A fitted model's guesses (not simulated directly):

We ran ML-r2SCAN meta-GGA on K2SiF6 (P-3m1) and found that its static dielectric constant is 5.82.
We ran ML-r2SCAN+U on KCeNiWO₆ (R3m) and found that its mean electron effective mass is 6.6 m_e.
We ran ML-r2SCAN, without spin-orbit coupling, over all directions on Mg₂NbN₃ (Cmc2₁) and found that its mean electron effective mass is 1.14 m_e.
We ran ML-r2SCAN with HSE06 band edges on Ca2N on 4H-SiC(000-1) (remark: this method failed a lab check) and found that its electron barrier is 2.92 eV.